Estimates, from a fitted model

compound | ML-estimated lattice thermal conductivity [W m⁻¹ K⁻¹]
CuIn0.14Al0.86Te2 (I-42d): 4.4
Pt2Dy2Yb: 2.9
BY6S4: 4.9
AuAl5Se12: 2.2
SnPSe (P2_13): 2.0
CuK2P: 1.4
SnTl2MgTe4: 0.35
ZrMn0.92Ir0.08Sb: 4.7
Na2ZnGeTe4: 0.54
Hg3Mg2O5: 11
Ce0.91V3.7Fe0.3Sb11.97: 1.5
VSiTe3: 2.4
Yb0.3Co4Sb11.04As0.96 (Im-3): 3.4
WTeS: 16
HfAu1.72Al0.28: 2.1
YbAs0.25Sb0.75: 2.9
Cu2ScSi: 5.3
Cu2SnSe1.43S1.57 (Imm2): 3.2
Zn2LaSb2: 2.5
V2FeSc2P2S12: 2.4
MgK4P2: 1.0
Hg2MgSe3: 0.65